# Learned estimates of DFT results (not calculations)

When tetragonal LiAl3As2S2 [No. 115] (T = 300 K) is calculated with ML-r²SCAN+rVV10, the frequency at 50% cumulative lattice thermal conductivity is 71.8 cm^-1. We ran ML-r²SCAN+U on CsScV2O7 [P2/c] (at 300 K) and found that its frequency at 50% cumulative lattice thermal conductivity is 76.8 cm^-1. When Li5CoCl8 [Cmmm] (at 300 K) is calculated with ML-r²SCAN+U+rVV10, the frequency at 50% cumulative lattice thermal conductivity is 53.0 cm^-1. We ran ML-r2SCAN on triclinic CdAlSbSe [No. 1] (T = 300 K) and found that its frequency at 50% cumulative lattice thermal conductivity is 29.1 cm^-1. When triclinic ordered GeSe0.875S0.125 [No. 2] (T = 300 K) is calculated with ML-r²SCAN+rVV10, the frequency at 50% cumulative lattice thermal conductivity is 40.5 cm^-1. We ran ML-r2SCAN on tetragonal K2MgNb2O7 [No. 139] (T = 300 K) and found that its frequency at 50% cumulative lattice thermal conductivity is 97 cm^-1. We ran ML-r²SCAN+rVV10 on WMoO3S [P-6m2] (at 300 K) and found that its frequency at 50% cumulative lattice thermal conductivity is 105 cm^-1. We ran ML-r2SCAN on monoclinic Sr4Hf3FeO11 [No. 6] (T = 300 K) and found that its frequency at 50% cumulative lattice thermal conductivity is 58.7 cm^-1. We ran ML-r²SCAN+rVV10 on orthorhombic ordered In0.875Al0.125As [No. 23] (T = 300 K) and found that its frequency at 50% cumulative lattice thermal conductivity is 31.8 cm^-1. When rhombohedral Sr3SmRhO6 [No. 167] (T = 300 K) is calculated with ML-r2SCAN, the frequency at 50% cumulative lattice thermal conductivity is 66.1 cm^-1. We ran ML-r2SCAN on monoclinic Mg2BeO3 [No. 7] (T = 300 K) and found that its frequency at 50% cumulative lattice thermal conductivity is 113 cm^-1. When orthorhombic SrIn4S7 [No. 31] (T = 300 K) is calculated with ML-r2SCAN, the frequency at 50% cumulative lattice thermal conductivity is 29.6 cm^-1. When tetragonal Na3Ni2F7 [No. 139] (T = 300 K) is calculated with ML-r²SCAN+U, the frequency at 50% cumulative lattice thermal conductivity is 82.9 cm^-1. We ran ML-r²SCAN+U on monoclinic GeOF [No. 4] (T = 300 K) and found that its frequency at 50% cumulative lattice thermal conductivity is 43.6 cm^-1. We ran ML-r2SCAN on cubic RbInRh4O8 [No. 216] (T = 300 K) and found that its frequency at 50% cumulative lattice thermal conductivity is 83.4 cm^-1. We ran ML-r2SCAN on monoclinic Ag2CdGeSe2S2 [No. 5] (T = 300 K) and found that its frequency at 50% cumulative lattice thermal conductivity is 26.1 cm^-1. When orthorhombic Ba3ScAs3 [No. 64] (T = 300 K) is calculated with ML-r²SCAN+rVV10, the frequency at 50% cumulative lattice thermal conductivity is 28.1 cm^-1. We ran ML-r2SCAN on hexagonal Y4AsN3 [No. 194] (T = 300 K) and found that its frequency at 50% cumulative lattice thermal conductivity is 89.7 cm^-1. When trigonal Ni3P2S8 [No. 164] (T = 300 K) is calculated with ML-r²SCAN+rVV10, the frequency at 50% cumulative lattice thermal conductivity is 40.9 cm^-1. When cubic YMnSb [No. 216] (T = 300 K) is calculated with ML-r2SCAN, the frequency at 50% cumulative lattice thermal conductivity is 60.3 cm^-1. We ran ML-r2SCAN on Gd7LaS12 [I212121] (at 300 K) and found that its frequency at 50% cumulative lattice thermal conductivity is 33.9 cm^-1. When trigonal GaSiAsS [No. 156] (T = 300 K) is calculated with ML-r²SCAN+rVV10, the frequency at 50% cumulative lattice thermal conductivity is 67.5 cm^-1. We ran ML-r²SCAN+U on trigonal Mn2ZrO6 [No. 162] (T = 300 K) and found that its frequency at 50% cumulative lattice thermal conductivity is 101 cm^-1. We ran ML-r2SCAN on orthorhombic CaSc2Te4 [No. 62] (T = 300 K) and found that its frequency at 50% cumulative lattice thermal conductivity is 38.6 cm^-1.